# Learned estimates of DFT results (not calculations)

We ran ML-r2SCAN on Ba₅PN₄F₂ (Amm2) and found that its stiffness coefficient c66 is 23 GPa.

We ran ML-r2SCAN+rVV10 on Hf₂Ta₂Ni₂Se₇S₂ (P4/mmm) and found that its stiffness coefficient c66 is 38 GPa.

We ran ML-r2SCAN on Ba₄NbAlSn₃O₁₄ (P2₁) and found that its stiffness coefficient c66 is 78 GPa.

When La₂MgPt₃Si₄ (P-4m2) is calculated with ML-r2SCAN, the stiffness coefficient c66 is 50 GPa.

When FeVNbO₆ (P4₂nm) is calculated with ML-r2SCAN+U and HSE06, the stiffness coefficient c66 is 201 GPa.

We ran ML-r2SCAN+rVV10 and r2SCAN on C₂₄H₂₀BMo (I-42m) and found that its stiffness coefficient c66 is 11 GPa.

When CaRh₄Zn₈ (I4/mmm) is calculated with ML-r2SCAN, the stiffness coefficient c66 is 26 GPa.

We ran ML-r2SCAN+U on MgTbNi₂O₆ (Pmn2₁) and found that its stiffness coefficient c66 is 94 GPa.